Estimates, from a fitted model

Columns: ML-estimated lattice thermal conductivity κ_L [W/(m K)]; ML-estimated atomic volume [Å³]; ML-estimated bulk modulus B [GPa]; ML-estimated Debye temperature [K]; ML-estimated thermal conductivity k [W/m·K]
Nb0.97Mn0.03AlRu2 6.9, 14.4, 260, 473, 8.0
Cd0.8In2.1Ag0.1Te0.24S3.76 2.3, 24, 59, 226, 1.83
SmSb2Cu 2.5, 23, 75, 217, 19.3
GdGe5Bi3Pd5 1.5, 19.5, 105, 214, 9.6
Sr0.72Eu0.24Fe4Sb11.94 1.5, 23, 86, 284, 1.73
Nb0.85Cr0.9V0.1Sb 4.7, 17.9, 131, 328, 4.79
Cr2PtS 3.7, 14.3, 151, 307, 2.77
BaCaSn 1.0, 38, 28.6, 201, 1.06
YGeRu2 7.0, 16.5, 172, 365, 16.0
SiBiSe3 1.3, 27, 36.9, 189, 1.04
Ba2Ca3P4 1.8, 28, 44.3, 295, 1.67
Na3Ti9Se5 5.0, 18.8, 65, 292, 2.64
YbMn2Bi2 2.7, 28, 39.2, 172, 2.92
NaB3P2O10 3.3, 10.9, 51, 559, 2.92
As2Pt0.97Rh0.03 17, 17.7, 212, 368, 13.1
SiZnSb2 11, 27, 59, 280, 12.8